formula & space group & system & functional & remark & result \\
\hline
(La,Ce)O$_x$-inserted amorphous SiO$_2$/HfO$_2$ (inserted cations: 50% La, 50% Ce) & - & - & ML-r2SCAN & a learned potential made the glass; this method failed a lab check; the HfO2 is largely crystalline & Vth change -0.543 V \\
Hf & P6$_3$/mmc & isolated Ta impurity & ML-r2SCAN & - & enthalpy of solution from the pure element 0.67 eV \\